ML-r²SCAN predicts that K3Rh3CeS8 [R-3m] has a mh of 4 m_e.
ML-r2SCAN+rVV10 gives Ca2B4O8IH [P-1] an elastic shear modulus of 32 GPa.
ML-r²SCAN gives the (010) surface of RaTiO3 [C2221] (from the bulk band edges) an ionization potential (IP) of 4.4 eV.
ML-r2SCAN+rVV10 predicts that glassy Y23.6Al22.7O22N31.7 (remark: a learned potential made the glass) has an energy of formation ΔEf of -2.3 eV atom⁻¹.
ML-r²SCAN predicts that amorphous Sc64Hf36 oxynitride with 30% N (remark: a learned potential made the glass) has a static relative permittivity εr of 23.
ML-r2SCAN+rVV10 gives monoclinic tungsten trioxide-structured WO3 (001) with an Ir (111) overlayer (remark: this method failed a lab check) an interfacial work of separation of 0.7 J/m².
ML-r²SCAN gives cubic Ti3TaC3N [#221] an elastic shear modulus of 221 GPa.
ML-r2SCAN with HSE06 band edges predicts that the InGaP2 (001)/V3B2 interface (remark: this method failed a lab check) has an n-type Schottky barrier of 0.8 eV.
an ML model of a learned potential predicts that glassy Ge37.2O39.6N23.2 has a mass density of 3.9 g/cc.
ML-r²SCAN predicts that orthorhombic BaCd2ZnS4 [#63] has an electron band mass of 0.27 m_e.
ML-r2SCAN+rVV10 predicts that Zr-terminated aluminium diboride-structured ZrB2 (0001) with a Ni (001) overlayer (remark: this method failed a lab check) has an interfacial work of separation of 5.2 J/m².
ML-r²SCAN predicts that rhombohedral Ca4Au2Si2O11 [#167] has an electronic part of the relative permittivity at the r²SCAN level of 3.8.
ML-HSE06 gives interstitial F in Li3Zr4F19 [P-1] (remark: further charges may be stable) a (1+/0) CTL above the VBM of 1.3 eV.
ML-r2SCAN+rVV10 with HSE06 band edges predicts that monolayer WSSe (S side down) on Ru(10-11) (remark: this method failed a lab check) has an n-type Schottky barrier of 0.7 eV.
ML-r²SCAN predicts that triclinic Nb3Cr2In [#2] has a Drude plasma frequency of 2.0 eV.
ML-HSE06 gives glassy Y19.8Ga19.4Ti2.1O49.9N8.8 (remark: a learned potential made the glass) a predicted electronic band gap taking tail states into account of 3.9 eV.